Machine-learning estimates, not calculations

- 4H-SiC in P63mc, first-neighbour pair formed by S on the C sublattice and substitutional Bi on the C site: ML-HSE06 energy gain upon Bi_C(-1) + S_C(+1) → Bi_C–S_C(0) 0.58 eV
- zinc-blende ZnSe, complex of arsenic substituting for selenium and scandium on the zinc site: ML-predicted HSE06 binding energy with the Fermi level at the conduction band's bottom 0.64 eV
- β-Ga2O3 in C2/m, Cl on O's site next to interstitial Li: ML-estimated HSE06 binding energy (Fermi level at the conduction band's bottom) -0.35 eV
- rutile TiO2, one Mn atom in place of a host Ti atom and W on the Ti sublattice side by side: ML-estimated HSE06 binding energy (attraction positive) for Mn_Ti(+2) + W_Ti(+2) → Mn_Ti–W_Ti(+4) -0.11 eV
- wurtzite GaN, Ti_Ga-Li_i complex: ML-HSE06 binding energy at E_F = the conduction band's bottom 0.16 eV
- α-Al2O3, Be_Al-Mg_Al complex: ML-HSE06 binding energy (positive if they attract) (Be_Al(+1) + Mg_Al(-1) → Be_Al–Mg_Al(0)) 0.75 eV
- rutile SnO2 in P42/mnm, As_O-Co_i pair: estimated HSE06 binding energy (positive if they attract) (Fermi level at the valence band's top) -2.93 eV
- zinc-blende GaP, 1NN complex of Hf occupying one Ga site with interstitial Fe: ML-predicted HSE06 binding energy (positive if they attract) (Fermi level at the conduction band's bottom) 0.18 eV
- zircon, ZrSiO4, Nb substituting for Si next to Hf occupying one Si site: ML-estimated HSE06 binding energy for all-neutral constituents 0.17 eV
- bixbyite In2O3, Ge_In-Cr_i complex: ML-estimated HSE06 association energy for Ge_In(+1) + Cr_i(+2) → Ge_In–Cr_i(+3) -0.29 eV
- zinc-blende GaAs in F-43m, Si substituting for As adjacent to the Cr_i defect: estimated HSE06 binding energy (positive if they attract) (Si_As(-1) + Cr_i(+1) → Si_As–Cr_i(0)) 0.56 eV
- C in Fd-3m, Al atom occupying a C site next to an extra, interstitial N atom: ML-estimated HSE06 defect-pair binding energy for Al_C(-1) + N_i(0) → Al_C–N_i(-1) 0.69 eV
- MgO in Fm-3m, Cu_Mg-O_Mg complex: ML-estimated HSE06 reaction energy gain for Cu_Mg(+1) + O_Mg(+2) → Cu_Mg–O_Mg(+3) -0.05 eV
- h-BN, complex of Ba at a B site and Se substituting for N: estimated HSE06 binding energy (Fermi level at the conduction band's bottom) 1.18 eV
- Hf0.5Zr0.5O2 in hafnia's polar orthorhombic form, with Hf and Zr in alternate (001) planes, 1NN complex of Te occupying one O site with Ca substituting for Zr: ML-estimated HSE06 binding energy (positive if they attract) (Fermi level at the conduction band's bottom) 0.04 eV
- sinoite (Si2N2O), one Sb atom in place of a host Si atom as a nearest neighbour of F occupying one O site: ML-estimated HSE06 binding energy (positive if they attract) (F_O(-1) + Sb_Si(-3) → F_O–Sb_Si(-4)) 0.65 eV
- monoclinic ZrO2, 1NN complex of K at a site normally held by Zr with the Ba-on-Zr substitution: ML-HSE06 reaction energy gain for Ba_Zr(0) + K_Zr(-1) → Ba_Zr–K_Zr(-1) 1.86 eV
- diamond cubic Si in Fd-3m, complex of an interstitial Fe atom and an interstitial Na atom at nearest-neighbour separation: ML-HSE06 fixed-charge binding energy for Fe_i(0) + Na_i(+1) → Fe_i–Na_i(+1) 0.15 eV
- InGaZnO4 in P2/m, Nb_Ga substitution beside As at an In site, an ordered alloy: surrogate HSE06 binding energy evaluated at mid-gap -0.83 eV
- tetragonal SrTiO3, one Li atom in place of a host Ti atom with a single S atom replacing O as its nearest neighbour: ML-predicted HSE06 binding energy for Li_Ti(-3) + S_O(+2) → Li_Ti–S_O(-1) 0.98 eV
- 2H-MoS2, F on S's site next to Nb on Mo's site: ML-predicted HSE06 E_B (neutral) 1.35 eV
- monoclinic HfO2 in P21/c, Fe interstitial adjacent to the Cu interstitial: ML-HSE06 binding energy of the complex formed via Cu_i(-1) + Fe_i(-2) → Cu_i–Fe_i(-3) 0.4 eV
- litharge-type SnO, Mg on Sn's site next to interstitial H: estimated HSE06 defect-pair binding energy for Mg_Sn(0) + H_i(+1) → Mg_Sn–H_i(+1) 0.31 eV
- diamond-cubic Ge, Cl at a Ge site paired with a Sb_Ge substitution: surrogate HSE06 pair binding energy at total charge +1 0.88 eV